Surrogate-model predictions

ML-estimated DFT-HSE06 gives the Na_Hf–Ni_i center in monoclinic hafnium dioxide an E_bind for E_F = E_v + E_g/2 (> 0 is attractive) of 1.89 eV.
estimated DFT-HSE06 gives the F_O–Li_i center in low quartz (silicon dioxide) an E_bind for neutral pair from neutral constituents (> 0 is attractive) of 4.28 eV.
ML-predicted DFT-HSE06 gives the In_C–C_i center in 4H-carborundum an E_bind for In_C (q = 0) + C_i (q = +1) → (In_C–C_i) (q = +1) (> 0 is attractive) of 2.18 eV.